This document contains no calculations or measurements, only machine-learned estimates of what each named method would give. Some random noise has been added.

Entry for a single F interstitial and the F-on-O substitution side by side in wurtzite BeO: ML-estimated HSE06 neutral complex binding energy = about 6.3 eV.
We report the ML-estimated HSE06 defect-pair binding energy (all species neutral, positive for attraction) for a single Y atom replacing Si next to P at a site normally held by C in SiC (P63mc) as 2.1 eV.
The ML-estimated HSE06 value of the pair binding energy for interstitial Pt and the Zn interstitial side by side in InP (remark: all defects neutral) is 0.6 eV.
The ML-estimated HSE06 data give the binding energy (neutral pair relative to its separate neutral parts, positive if bound) for the 1NN complex of an extra Ni atom between lattice sites with a single C atom replacing S in ZnS as 3.9 eV.
Turning to H occupying one F site adjacent to interstitial B in CaF2 (Fm-3m) (remark: all defects neutral), the ML-estimated HSE06 defect-defect binding energy amounts to about 4.10 eV.
In the ML-estimated HSE06 description of the product of the Ti_i defect falling into a vacant Ca site in CaF2, the neutral-state binding energy is 12.1 eV.
Checked the ML-estimated HSE06 binding energy (energy released when two neutral defects form a neutral pair) for bulk 2H-WSe2 containing Pd on the W sublattice and the Fe interstitial as nearest neighbours and got 2.6 eV.
The pair binding energy that ML-estimated HSE06 assigns to rutile GeO2 in which the V_O defect has captured an interstitial Mn atom (remark: all defects neutral) is 2.44 eV.
The complex binding energy (sum of the two neutral formation energies minus that of the neutral pair) that ML-estimated HSE06 assigns to a single Fe interstitial paired with an extra W atom between lattice sites at nearest-neighbour distance in AlAs is about 1.30 eV.
For an interstitial Zr atom with Hf substituting for Mo as its nearest neighbour in bulk 2H-MoS2, ML-estimated HSE06 gives the binding energy (energy released when two neutral defects form a neutral pair) as 1.89 eV.
The table lists the ML-estimated HSE06 pair binding energy (neutral charge states, negative if unbound) for a single O interstitial adjacent to the Ta_i defect in zinc-blende BAs as 0.8 eV.
The ML-estimated HSE06 value of the neutral binding energy (referenced to the two isolated neutral defects, positive if pairing is favoured) for a complex of the Ni_In substitutional defect and N occupying one P site at nearest-neighbour separation in zinc-blende InP is about -0.30 eV.
Evaluating the pair stabilization energy (energy saved by combining two neutral defects into a neutral complex) for an interstitial Al atom and substitutional Be on the Si site on neighbouring sites in α-quartz SiO2 with ML-estimated HSE06 gives 9.74 eV.
System: substitutional Mn adjacent to a substitutional vanadium atom in C (remark: all defects neutral); functional: ML-estimated HSE06; pair binding energy: 4.67 eV.
